Machine-learning estimates, not calculations

quartz-type GeO2, single Mg atom replacing Ge and one Be atom in place of a host Ge atom side by side
functional: estimated HSE06
binding energy (attraction positive) for Be_Ge(-1) + Mg_Ge(0) → Be_Ge–Mg_Ge(-1): 1.8 eV

cubic diamond (C), Sc_C-Te_C pair
functional: surrogate HSE06
remark: shallow levels aren't counted
ε(+2/+1) − E_V: 0.47 eV

zinc-blende GaP (space group F-43m), Li on Ga's site next to interstitial N
functional: ML-predicted HSE06
binding energy (positive if they attract) (Li_Ga(-2) + N_i(0) → Li_Ga–N_i(-2)): 0.54 eV

BAs (space group F-43m), Ba migration by the vacancy mechanism, zinc-blende, on B's site, paired with a vacancy of B, charge -4
functional: ML-estimated r2SCAN
migration barrier: 3.91 eV

GaSb (space group F-43m), Ta migration by the interstitial mechanism, zinc-blende, charge +1
functional: surrogate HSE06
rate-limiting migration barrier: 1.51 eV

monoclinic HfO2, F-on-O substitution adjacent to Ag substituting for Hf
functional: surrogate HSE06
remark: shallow levels aren't counted
ε(-1/-2) − E_V: 1.79 eV

bulk 2H-WSe2, nearest-neighbour pair of Ge substituting for W and S on the Se sublattice
functional: ML-estimated HSE06
remark: shallow levels aren't counted
energy of the -1/-2 transition above the valence band top: 0.77 eV

HfZrO4 (space group Pc), Ca_Hf-Lu_Hf complex, an ordered alloy
functional: surrogate HSE06
fixed-charge binding energy (q = -3): -0.32 eV

β-Si3N4, substitutional Al on the Si site next to Sn substituting for Si
functional: ML-HSE06
remark: shallow levels aren't counted
ε(-1/-3) referenced to the valence band edge: 4.64 eV

InGaZnO4 (space group P2/m), Sn at a site normally held by Ga as a nearest neighbour of a single Al atom replacing In, an ordered alloy
functional: ML-HSE06
binding energy for all-neutral constituents: 0.05 eV

In0.5Ga0.5As, with In and Ga in alternate (001) planes (the real alloy is mostly random), vacancy of As next to interstitial O
functional: ML-HSE06
binding energy (positive if they attract) (between neutral defects): 1.26 eV

bulk hexagonal BN, Be on B's site next to Cd on B's site
functional: estimated HSE06
remark: shallow levels aren't counted
transition level above valence band (0/-1): 1.61 eV

antiferrodistortive SrTiO3, Fe on Ti's site next to Ge on Ti's site
functional: ML-HSE06
E_B (neutral): -0.03 eV

wurtzite BeO, C atom occupying an O site next to Y replacing a Be atom
functional: ML-estimated HSE06
energy released by the reaction C_O(-1) + Y_Be(+1) → C_O–Y_Be(0): 1.88 eV

4H-SiC, complex of an interstitial copper atom and vanadium on the carbon site
functional: estimated HSE
complex binding energy ((vanadium_{C}-Cu_{i})^0 from vanadium_{C}^-1 + Cu_{i}^+1, > 0 is attractive): 1.4 eV

Si (space group Fd-3m), -1 state of the interstitial Cu atom, diamond-cubic
functional: ML-estimated HSE06
migration barrier: 0.42 eV

Y2O3 (space group Ia-3), Cd on the Y site paired with a Y vacancy in charge state -4, bixbyite
functional: estimated r2SCAN
long-range migration barrier: 2.39 eV

zinc-blende AlAs, +2 state of Be on interstitial sites
functional: ML-estimated r2SCAN
kinetic barrier to long-range diffusion: 0.46 eV

zinc-blende SiGe, Pt on Si's site next to Sn on Ge's site, an ordered alloy
functional: ML-HSE06
binding energy of the 0 complex: 0.27 eV

alpha-quartz SiO2 (space group P3221), P_O-O_i pair
functional: estimated HSE06
remark: shallow levels aren't counted
thermodynamic charge transition level (-1/-3) from the valence band: 6.51 eV

α-Al2O3, Fe_Al substitutional defect and Sb at a site normally held by Al on neighbouring sites
functional: ML-estimated HSE06
remark: shallow levels aren't counted
ε(+1/-1) above the valence band maximum: 5.04 eV

ZnTe (space group F-43m), migration of interstitial Ru, zinc-blende, charge +4
functional: ML-estimated r2SCAN
migration barrier: 1.33 eV

GaN (space group P63mc), Zn migration by the vacancy mechanism, wurtzite, on Ga's site, paired with a vacancy of Ga, charge -3
functional: ML-predicted HSE06
migration energy: 2.24 eV

ZnO, complex of a hafnium-for-zinc substitution and a vanadium interstitial
functional: surrogate HSE
pairing energy (Hf_Zn²⁺ + vanadium_i²⁺ -> (Hf_Zn–vanadium_i)⁴⁺, positive if bound): -1.64 eV

zinc-blende GaAs, one Li atom in an interstitial position as a nearest neighbour of Sc on the Ga sublattice
functional: estimated HSE06
binding energy (positive if they attract) (Fermi level at mid-gap): 0.07 eV

Si2N2O (space group Cmc21), nearest-neighbour pair of the Na-on-Si substitution and Se occupying one N site
functional: ML-predicted HSE06
complex binding energy, Na_Si(+1) + Se_N(+1) → Na_Si–Se_N(+2): 1.01 eV

zinc-blende CdTe, +2 state of Be(i)
functional: ML-predicted HSE06
energy barrier for diffusion (excluding formation): 0.72 eV

zircon, ZrSiO4, interstitial Ta atoms in the 0 charge state
functional: surrogate r2SCAN
diffusion barrier: 0.66 eV

2H-WS2 (space group P63/mmc), Nb_W substitution paired with zirconium at a tungsten site
functional: estimated HSE06
binding energy for Nb_W(-1) + Zr_W(0) → Nb_W–Zr_W(-1): -0.06 eV

rock-salt MgO, Li occupying one Mg site in the first coordination shell of one Br atom in place of a host O atom
functional: ML-HSE06
remark: shallow levels aren't counted
transition level above valence band (+2/+1): 0.29 eV

2H-MoS2 (space group P63/mmc), complex of Zn substituting for Mo and a Na interstitial
functional: ML-predicted HSE06
remark: shallow levels aren't counted
transition level above valence band (0/-1): 0.17 eV

zinc-blende InP, Cd substituting for In with Ga at a site normally held by P as its nearest neighbour
functional: estimated HSE06
complex binding energy, Cd_In(-1) + Ga_P(0) → Cd_In–Ga_P(-1): 0.3 eV